According to ML-r2SCAN+rVV10, a film of Rh(111) on TaN(101̄0) (tungsten carbide structure) (remark: this method failed a lab check) has a work of separation of 2.9 J/m².